## Ba4Zn21Co4Cu10 (P21/m)
ML-r2SCAN meta-GGA results
shear elastic modulus: 28.1 GPa

## Zr17TlGa14Tc2Ge7 (P4/mbm)
ML-r2SCAN meta-GGA results
shear elastic modulus: 75 GPa

## Hf4CN (Cmmm)
ML-r2SCAN meta-GGA results
shear elastic modulus: 99 GPa

## MgY2Se4 (Fd-3m)
ML-r2SCAN meta-GGA results
shear elastic modulus: 21.2 GPa

## RbLaTiO4 (P4/nmm)
ML-r2SCAN meta-GGA results
shear elastic modulus: 42.9 GPa

## LiSn3Te4 (R-3m)
ML-r2SCAN+rVV10 results
shear elastic modulus: 19.1 GPa

## LaPt2Zn3 (C2/m)
ML-r2SCAN meta-GGA results
shear elastic modulus: 25.8 GPa

## Ti6BaSnO (Pmn21)
ML-r2SCAN meta-GGA results
shear elastic modulus: 41.1 GPa

## Ta4IrB4 (Immm)
ML-r2SCAN meta-GGA results
shear elastic modulus: 186 GPa

## Fe2Cu3Te12N6O44 (P-1)
ML-r2SCAN+U results
shear elastic modulus: 27.5 GPa

## Sb3CBr7 (P21/c)
ML-r2SCAN+rVV10 results
shear elastic modulus: 7.5 GPa

## Ag3(VGe4)2 (P-1)
ML-r2SCAN meta-GGA results
shear elastic modulus: 38.3 GPa